Estimates, from a fitted model

# ML-estimated modulus of rigidity [gigapascals]; ML-estimated heat conductivity [W/(m K)]
Ho1.96Ni0.04O3 is 67 7.1
SmSiRu3 is 74 13.6
Gd2O12Si3Sr3 is 59 2.45
Nd2Sb0.95Al0.05 is 31.2 3.69
BaO6Si2Zn is 41.5 2.13
BrCl is 4.62 1.24
Y0.12Gd2.88ReO8 (P21/c) is 65 1.85
In0.01Ga0.99N is 116 86
Li0.05Co0.95S is 46.1 5.3
Ti0.95Ta0.05C0.98 is 194 38.6
LaNbV (Im-3m) is 21.6 6.4
Ta0.94Nb0.06Al1.92 is 87 19.0
CTbTi2 is 56 16.7
GdH18Br3O9 is 9.7 1.59
Cu1.6Zn1.25Sn0.735Si0.245Se4 is 25.4 2.10
Ni4Sb9.24Sn2.76 is 40.2 18.2
B2MoYb3 is 40.2 4.96
CMnTa2 is 121 22.8
FeLaSn5 is 33.8 9.3
Hf3SiC2 is 134 28.8
B2Ca3O8Pd is 46.2 3.09
thallium(III) sulfide (Tl2S3) (Ia-3) is 9.7 0.74
GaO2Rb is 32.8 4.24
NbTe0.4Se1.6 is 25.2 3.03
Tb2.57Mg2.43Co is 23.3 5.7
Ba2F7GeTl is 17.8 0.76
AlGeMo is 102 9.8
Co2InC is 78 21.7
Ni4Sb7.62Sn4.38 is 40.6 24.9
Zr0.2Ni2Sn2.8 is 51 21.1
TaSe1.2Te2.8 is 22.4 4.48
NO2PrTi is 108 3.79